Surrogate-model predictions

[ML-estimated r2SCAN+rVV10] MgCl₂ (0001) (P3̄m1)/KBr (110) (Fm3̄m) junction: work of separation (WoS) = 0.16 J m⁻²
[ML-estimated r2SCAN+rVV10] InGaO₃ (112̄0) (P6₃/mmc)/BaZnO₂ (011̄2) (P3₁21) junction: work of separation (WoS) = 1.82 J m⁻²
[ML-estimated r2SCAN+rVV10] Fm-3m ZrN(100) on P-4m2 AlInAs2(100) [zincblende (110)] (remark: this method failed a lab check: work of separation): work of separation (WoS) = 1.18 J m⁻²
[ML-estimated r2SCAN+rVV10] Pm-3m CoAl(110) on P-43n Ag3PO4(110) (remark: this method failed a lab check: work of separation): work of separation (WoS) = 2.14 J m⁻²